Estimates, from a fitted model

Columns: ML-estimated bulk modulus [GPa]; ML-estimated characteristic Debye temperature [kelvin]; ML-estimated atomic volume [Å³]; ML-estimated total thermal conductivity [W/(m K)]; ML-estimated α_L [10⁻⁶/K]
BaMnH9 is 27.2 350 10.0 2.2 20
NaScCr<sub>4</sub>O<sub>8</sub> is 184 600 10.5 5.0 9
MnLa<sub>0.1</sub>In<sub>1.9</sub>O<sub>4</sub> is 159 410 13.0 6.4 7.3
HfMn<sub>13</sub> is 135 420 12.9 5.4 15
Ti0.9Zr0.1F1.5 [Fm-3m] is 83 420 12.4 2.6 13
Ge(Hg2O3)2 is 78 180 14.9 1.9 12
Zr<sub>3</sub>Si<sub>2</sub>S<sub>10</sub> is 34.8 280 23 3.2 11
Li<sub>1.7</sub>F<sub>0.3</sub>Fe<sub>2</sub>Mo<sub>3</sub>O<sub>12</sub> is 60 380 13.6 2.2 11